Surrogate-model predictions

film of Rh (001) on Al2O3 (100) (β-gallia type); ML-predicted r2SCAN+rVV10 (remark: this method failed a lab check: a work of adhesion's change between two substrates); W_sep 0.93 J m⁻²
tetragonal W2B (101)/CdSb-type ZnAs (010); ML-predicted r2SCAN+rVV10 (remark: this method failed a lab check: work of separation); W_sep 2.93 J m⁻²
hcp Os (10-10)/D03 LaMg3 (100); ML-predicted r2SCAN+rVV10; W_sep 3.45 J m⁻²
β-W (100)/rhombohedral SbI3 (10-11); ML-predicted r2SCAN+rVV10 (remark: this method failed a lab check: work of separation); W_sep 2.32 J m⁻²
Na(110) on B-ended W2B(001) (CuAl2 structure); ML-predicted r2SCAN+rVV10 (remark: this method has passed no lab check, and failed one on pairs that react); W_sep 1.6 J m⁻²
MAX-phase Ti2GaN (0001)/cubic Cu3Au (110); ML-predicted r2SCAN+rVV10; W_sep 4.07 J m⁻²
D8m V5Si3 (100)/layered antiperovskite Na4OI2 (001); ML-predicted r2SCAN+rVV10 (remark: this method failed a lab check: work of separation); W_sep 0.88 J m⁻²
Fm-3m NiSi2(110) on Fm-3m Au(100); ML-predicted r2SCAN+rVV10; W_sep 2.41 J m⁻²
MAX-phase Ti2AlN (0001)/cubic Sc3InN (110); ML-predicted r2SCAN+rVV10; W_sep 2.31 J m⁻²
Sr(111) on N-ended Ti3AlN(111) (antiperovskite structure); ML-predicted r2SCAN+rVV10 (remark: this method has passed no lab check, and failed one on pairs that react); W_sep 1.83 J m⁻²
film of Ti (0001) on scheelite-structured LiYF4 (112); ML-predicted r2SCAN+rVV10 (remark: this method failed a lab check: a work of adhesion's change between two substrates); W_sep 1.09 J m⁻²
tetragonal TiAlN2 (110) [rock salt (100)]/cubic LaCd (110); ML-predicted r2SCAN+rVV10; W_sep 1.41 J m⁻²
cubic MgAl2O4 (111)/orthorhombic SiSe2 (100); ML-predicted r2SCAN+rVV10; W_sep 0.58 J m⁻²
RuAl(110) on Li3PO4(110) (lithiophosphate structure); ML-predicted r2SCAN+rVV10 (remark: this method failed a lab check: a work of adhesion's change between two substrates); W_sep 0.53 J m⁻²
cubic AgCl (110)/tetragonal PbTiO3 (100); ML-predicted r2SCAN+rVV10; W_sep 0.9 J m⁻²
B2 PrMg (110)/cubic TiN (100); ML-predicted r2SCAN+rVV10; W_sep 1.65 J m⁻²
Cmc21 BaMgF4(010) on R-3m NaHoS2(10-14); ML-predicted r2SCAN+rVV10; W_sep 0.7 J m⁻²
Fm-3m Ni(100) on Pnma BaCl2(100); ML-predicted r2SCAN+rVV10 (remark: this method failed a lab check: work of separation); W_sep 0.78 J m⁻²
cubic LaSe (100)/hexagonal AlB2 (0001); ML-predicted r2SCAN+rVV10; W_sep 2.39 J m⁻²
tetragonal Bi2OS2 (001)/cubic SrTiO3 (100); ML-predicted r2SCAN+rVV10; W_sep 1.17 J m⁻²
tetragonal ZrAl3 (001)/body-centered tetragonal In (101); ML-predicted r2SCAN+rVV10; W_sep 1.68 J m⁻²
Pnma TaVO5(100) on P-3m1 Hf2N2S(01-11); ML-predicted r2SCAN+rVV10; W_sep 0.61 J m⁻²
tetragonal Hf2Ge (211)/orthorhombic GeF2 (011); ML-predicted r2SCAN+rVV10 (remark: this method failed a lab check: work of separation); W_sep 1.83 J m⁻²
hexagonal Mo2GaC (0001)/L12 ScRh3 (100); ML-predicted r2SCAN+rVV10; W_sep 5.65 J m⁻²
cubic CoSi2 (110)/tetragonal Cu2WS4 (001); ML-predicted r2SCAN+rVV10 (remark: this method failed a lab check: work of separation); W_sep 0.55 J m⁻²
Fm-3m Rh(110) on Pmmn RuB2(110); ML-predicted r2SCAN+rVV10; W_sep 4.32 J m⁻²
CsCl-type TlCl (110)/cubic GaP (110); ML-predicted r2SCAN+rVV10; W_sep 0.68 J m⁻²
cubic ZrRu (100)/cubic CdTe (100); ML-predicted r2SCAN+rVV10 (remark: this method failed a lab check: work of separation); W_sep 2.6 J m⁻²
film of Tl (0001) on YB-terminated aluminium diboride-structured YB2 (11−21); ML-predicted r2SCAN+rVV10 (remark: this method has passed no lab check, and failed one on pairs that react); W_sep 1.15 J m⁻²
NiAl(110) on ZrO2(001) (baddeleyite structure); ML-predicted r2SCAN+rVV10 (remark: this method failed a lab check: a work of adhesion's change between two substrates); W_sep 1.26 J m⁻²
film of Li (110) on ZrO2 (210) (polar orthorhombic hafnia type); ML-predicted r2SCAN+rVV10 (remark: this method failed a lab check: a work of adhesion's change between two substrates); W_sep 1.5 J m⁻²
C49 ZrSi2 (010)/cubic ScAuSn (110); ML-predicted r2SCAN+rVV10 (remark: this method failed a lab check: work of separation); W_sep 2.44 J m⁻²